Predictions of a model fitted to DFT for materials that may not exist.

We ran ML-r2SCAN meta-GGA on MgP₂O₆ (magnesium metaphosphate) (No. 193) and found that its me* is 0.5 mₑ.
We ran ML-r2SCAN meta-GGA on ZrVSi on InGaP2(001) and found that its energy per unit interface area is -0.4 J/m2.
We ran an ML model of a dielectric-dependent hybrid+SOC on the SrTiO₃/NaTaO₃ heterojunction on a (001) SrHfO₃ substrate (remark: this method failed a lab check) and found that its conduction band offset of NaTaO₃ with respect to SrTiO₃ is 0.3 eV.
We ran ML-r²SCAN+rVV10 on Cu₃AgP₈ (No. 7) and found that its lattice contribution to the thermal conductivity at 300 K (directional average, single isotope per element, r2SCAN + BTE) is 1.1 W m-1 K-1.
We ran ML-HSE06+SOC on the In₀.₆₈₇₅Al₀.₃₁₂₅As/In₀.₂₅Al₀.₇₅As heterojunction on a (001) GaAs₀.₇₅Sb₀.₂₅ substrate (remark: this method failed a lab check) and found that its conduction band offset of In₀.₂₅Al₀.₇₅As with respect to In₀.₆₈₇₅Al₀.₃₁₂₅As is 0.5 eV.
When amorphous Ge53Si47 oxynitride with 50% N is calculated with ML-r2SCAN meta-GGA (remark: a learned potential made the glass), the zero-frequency dielectric constant is 8.
We ran ML-r2SCAN meta-GGA on Nb₄OBr₃ (No. 187) and found that its predicted band gap is 0.0 eV.
We ran ML-HSE06 hybrid DFT on amorphous Ge30Si18Sb8Se28S16 (remark: a learned potential made the glass) and found that its predicted Eg excluding tail states is 1.9 eV.
When BaLaZrCu₃Bi₄ (No. 9) is calculated with ML-r²SCAN+rVV10, the bulk modulus B is 65 GPa.
We ran ML-r²SCAN+rVV10 on I41/amd MoB(001) on Cmcm YGe(001) (remark: this method failed a lab check) and found that its interfacial work of separation is 2.5 J/m2.
When Bi(0001) bonded to CdF₂(111) is calculated with ML-r²SCAN+rVV10 with HSE06 band edges, the electron injection barrier is 0.5 eV.
We ran ML-r²SCAN+rVV10 on Ir(111) bonded to Sn-terminated Ti₂SnC(0001) (remark: this method failed a lab check) and found that its interfacial work of separation is 3.4 J/m2.
When the In₀.₆₂₅Ga₀.₃₇₅Sb/In₀.₂₅Al₀.₇₅Sb heterojunction on a (001) InP substrate is calculated with ML-HSE06+SOC (remark: this method failed a lab check), the valence band offset of In₀.₆₂₅Ga₀.₃₇₅Sb with respect to In₀.₂₅Al₀.₇₅Sb is 0.5 eV.
We ran ML-r²SCAN and r²SCAN+rVV10 on SnGeSe₃ (No. 14) and found that its static εr is 26.
When hexagonal AuSn(10-11)/cubic KF(100), coincidence cell 2 is calculated with ML-r²SCAN+rVV10 with HSE06 band edges (remark: this method failed a lab check), the electron injection barrier is 3.7 eV.
We ran ML-r²SCAN+rVV10 on F-43m BAs(110) on Ccce AuSn4(001) (remark: this method failed a lab check) and found that its interfacial work of separation is 1.1 J/m2.
We ran an ML model of the study of adsorption in HSE06 (starting from r²SCAN's structures) on a (0 1 0)-oriented surface of GdNbO₄ (gadolinium niobate) (No. 13) and found that its adsorption energy E_ads of H at the HSE06 level is 1.2 eV.
We ran ML-r2SCAN meta-GGA on HfWCoGa (No. 216) and found that its plasma frequency is 2.7 eV.
We ran ML-HSE06 hybrid DFT on the InCrO₃(11-20) surface (No. 167) (from the bulk band edges) and found that its ionization potential (IP) is 6.9 eV.
We ran ML-HSE06+SOC on the In₀.₂₅Al₀.₃₇₅Ga₀.₃₇₅P/In₀.₃₇₅Al₀.₆₂₅As₀.₂₅P₀.₇₅ heterojunction on a (001) GaAs₀.₃₇₅P₀.₆₂₅ substrate (remark: this method failed a lab check) and found that its conduction band offset of In₀.₃₇₅Al₀.₆₂₅As₀.₂₅P₀.₇₅ with respect to In₀.₂₅Al₀.₃₇₅Ga₀.₃₇₅P is -0.2 eV.
When Nd7Zn8TiO16(O2)8 (P1) is calculated with ML-r²SCAN+U, the G is 37 GPa.
When Ca₂CdAs₂ (No. 5) is calculated with ML-HSE06 hybrid DFT, the predicted band gap is 1.5 eV.
We ran ML-r²SCAN+U on Mn3V2Si3O12 (P-1) and found that its effective mass of holes is 10 mₑ.
When KAlGe₃O₈ (No. 8) is calculated with ML-r2SCAN meta-GGA, the lattice contribution to the thermal conductivity at 300 K (directional average, single isotope per element, r2SCAN + BTE) is 4 W m-1 K-1.